Estimates from a network trained on simulations for real and hypothetical materials (not first-principles results)

We ran ML-r2SCAN shifted to the HSE06 gap on MgCd4S5 (Ibam, #72) and found that its ideal solar conversion efficiency of a 0.5 micron thick PV cell without phonon-assisted absorption is 11.9 %.

When KAlS2 (P-421m) (at 300 K) is calculated with ML-r2SCAN+rVV10, the c-axis lattice thermal conductivity is 2.66 W/(m K).

When GaNd3O6 (I41/amd, #141) is calculated with ML-r2SCAN+U (remark: 4f moments left out), the net spin moment is 0.000 Bohr magnetons per atom.

When V2LiSr2KO8 (P21/m, #11) is calculated with ML-r2SCAN + SOC, the spin splitting of the conduction band is 0.0 meV.

When PtSr3Te4 (C2/m, #12) is calculated with ML-r2SCAN+rVV10, the first-moment Debye temperature is 185 K.

When HfW2(111) deposited on CuAl2(101) is calculated with ML-r2SCAN+rVV10, the ΔΦ (HfW2 relative to CuAl2) is 0.37 eV.

When ScCu5 (F-43m) is calculated with ML-DFT-r2SCAN, the lightness (L*) is 81.1.

When FeYRbTe2S (P21/c, #14) is calculated with ML-r2SCAN + SOC, the spin splitting of the conduction band is 0.0 meV.

When Cr3Mg5Er3 (Pmmn, #59) is calculated with ML-DFT-r2SCAN, the reflectivity for light of wavelength 550 nm is 58.0 %.

When AmCu2Ba2GaO7 (Pmm2, #25) is calculated with ML-DFT-r2SCAN, the ρ_calc is 7.29 g cm⁻³.

When Pt9Ti2Zr (R-3m, #166) is calculated with ML-DFT-r2SCAN, the vibrational free energy F_vib at T = 298 K is -34 meV/atom.

We ran ML-r2SCAN+rVV10 shifted to the HSE06 gap on B12H16Cl2CuN4O2 (P-1, #2) and found that its photon energy at which the direct absorption coefficient reaches 10 μm⁻¹ is 4.95 eV.

When Pt35Pd5Sn8Ni16Y16 (P63/mmc, #194) is calculated with ML-DFT-r2SCAN, the cohesive energy per atom with spin-orbit coupling (SOC) is 5.39 eV atom⁻¹.

We ran ML-DFT-r2SCAN on Al4AgTi5 (P4/mmm, #123) and found that its Fermi-level density of states is 0.62 per eV per atom.

When Ga4MgLa2P3 (P-4m2, #115) is calculated with ML-DFT-r2SCAN, the bulk resistivity × electron mean free path is 20.1 ×10⁻¹⁶ Ω m².

We ran ML-DFT-r2SCAN on Ir4Ti3Ta (C2/m, #12) and found that its modulus of the electron spin polarization P(EF) is 2.4 %.